Estimates for ideal, clean interfaces

Calculations on AlPO4(10−12) (berlinite structure) with an Y(0001) overlayer with estimated r2SCAN+rVV10 (remark: this method failed a lab check: a work of adhesion's change between two substrates) yield a work of separation of 1.9 J/m².

Calculations on P63/mmc Zr(10-10) on P4/mmm MnIr(101) with estimated r2SCAN+rVV10 yield a work of separation of 4.2 J/m².